ML estimates (not first-principles results)

CsScTeSe [#11] was studied in ML-HSE06, where its predicted energy band gap equals 1.60 eV.
Within ML-r2SCAN+rVV10, the (010) surface of Zn2MgS3 [Cc] is found to have a VBM depth below vacuum of 6.51 eV.
The (11-21) surface of Sc6AgTe2 [P-62m] was studied in an ML model of the study of adsorption in HSE06 (starting from r2SCAN's structures), where its CO adsorption energy (HSE06) equals -3.25 eV.
Within ML-r2SCAN, ordered Ba₃BeSn₂.₅Ge₀.₅P₆ [#82] is found to have a high-frequency dielectric constant ε∞ (r2SCAN) of 10.2.
yttrium silver silicide (YAgSi) [#62] was studied in ML-r2SCAN, where its shear modulus of elasticity equals 58 GPa.
Within ML-r2SCAN, the (01-18) surface of Al2Ti3O2N4 [R-3m] is found to have an electron work function of 3.40 eV.
C₁₁H₁₅NO₅ [#111] was studied in ML-r2SCAN+rVV10, where its predicted energy band gap equals 4.12 eV.
SrCu₂(SeO₃)₂Cl₂ [#4] was studied in ML-r2SCAN, where its predicted energy band gap equals 1.35 eV.
Within ML-r2SCAN with HSE06 band edges, Hf vacancy in ZnHfF6 [R-3] (in the growth that favours it most) (remark: further charges may be stable) is found to have an energy of defect formation with the Fermi level at the gap centre of 2.60 eV.
NiZnTe2 [Cmc21] was studied in ML-HSE06, where its predicted energy band gap equals 0.00 eV.
ML SnS in contact with NiSi₂(111) was studied in ML-r2SCAN+rVV10 with HSE06 band edges (remark: this method failed a lab check), where its Schottky barrier Φn equals 1.02 eV.
Within ML-r2SCAN, an isolated Ti solute atom in face-centered cubic elemental rhodium is found to have an E_sol relative to the pure solute element of -2.68 eV.
Within an ML model of a dielectric-dependent hybrid + SOC, the NaNbO₃–NaTaO₃ heterointerface, (001) orientation, at the in-plane lattice constant of CaTiO₃ (remark: this method failed a lab check) is found to have an Ec(NaTaO₃) - Ec(NaNbO₃) of 0.75 eV.
The (01-12) surface of SrZnO2 [P3121] was studied in ML-r2SCAN, where its r2SCAN-calculated adsorption energy E_ads for CO equals -0.81 eV.
Within an ML model of a dielectric-dependent hybrid + SOC, the SrHfO₃–Ba₀.₅Sr₀.₅TiO₃ heterointerface, (001) orientation, at the in-plane lattice constant of LaScO₃ (remark: this method failed a lab check) is found to have an Ev(SrHfO₃) - Ev(Ba₀.₅Sr₀.₅TiO₃) of -0.91 eV.
P63/mmc InGaO3(0001) on I4/mcm KInTe2(100) was studied in ML-r2SCAN+rVV10 with HSE06 band edges, where its Ev(InGaO₃) - Ev(KInTe₂) equals -2.51 eV.
Sn(100) on N-ended Ta2N(0001) (ε-Fe2N structure) was studied in ML-r2SCAN+rVV10 (remark: this method failed a lab check), where its work of separation equals 0.94 J/m^2.
Ge₄₆Sb₂₇Se₂₇ glass (at.%) was studied in ML-r2SCAN with HSE06's shift (remark: a learned potential made the glass; this method failed a lab check), where its predicted optical band gap (Tauc) equals 0.35 eV.
Within ML-r2SCAN+rVV10, a neutral Se-site vacancy (V_Se) in lanthanum yttrium selenide (La₃YSe₆) [#36] (Se-rich) is found to have a defect formation energy of 4.25 eV.
Within ML-r2SCAN+D4, GdBiTe3 [R3m] is found to have a bulk modulus B of 27.2 GPa.
Within ML-r2SCAN+rVV10, FrLiMnS2 [I-4m2] is found to have a shear modulus of elasticity of 20.0 GPa.
The (001) face of rhodium gold sulfide (RhAuS₃) [#62] (from the bulk band edges) was studied in ML-r2SCAN+rVV10, where its VBM depth below vacuum equals 5.65 eV.
Within ML-r2SCAN, the (001) face of Nb-Ir-Ga compound Nb₃Ir₄Ga [#139] is found to have an electron work function of 4.45 eV.
the Rh-Mo compound Rh₅Mo [#65] was studied in ML-r2SCAN (remark: without LO-TO splitting), where its highest Γ-point phonon frequency equals 238 cm⁻¹.